Surrogate-model predictions

{"compound": "Fm-3m Co2MnGe(111) on P-6m2 TaN(10-10)", "method": "ML-estimated r²SCAN+rVV10", "work of separation (WoS) [J/m²]": 3.03}
{"compound": "Rh(001) coating on TaN-ended TaN(11−21) (ε-TaN structure)", "method": "ML-estimated r²SCAN+rVV10", "remark": "this method has passed no lab check, and failed one on pairs that react", "interfacial cleavage energy [J/m²]": 4.33}
{"compound": "cubic SrSe(100) grown on cubic Li2Se(111)", "method": "ML-estimated r²SCAN+rVV10", "work of separation (WoS) [J/m²]": 0.39}
{"compound": "I4/mmm Ba2ZrO4(001) on Fm-3m SrCl2(111)", "method": "ML-estimated r²SCAN+rVV10", "work of separation (WoS) [J/m²]": 0.3}
{"compound": "hexagonal MoSe2(0001) grown on trigonal MgBe2N2(0001)", "method": "ML-estimated r²SCAN+rVV10", "work of separation (WoS) [J/m²]": 0.35}
{"compound": "monoclinic TaSb2(001) grown on SiO2(110) [I-42d]", "method": "ML-estimated r²SCAN+rVV10", "remark": "this method failed a lab check: work of separation", "work of separation (WoS) [J/m²]": 2}
{"compound": "cubic CeO2(111) grown on cubic Si(100)", "method": "ML-estimated r²SCAN+rVV10", "work of separation (WoS) [J/m²]": 1.82}
{"compound": "orthorhombic GaO2H(100) grown on trigonal Li2CeN2(0001)", "method": "ML-estimated r²SCAN+rVV10", "work of separation (WoS) [J/m²]": 0.81}